Properties predicted by machine learning for known or invented materials

Gd2CdSe4 in Fd-3m, Gd on Se's site; ML-r²SCAN+rVV10 with HSE06 band edges (remark: further charges may be stable); E(0/1-) - E_VBM 1.8 eV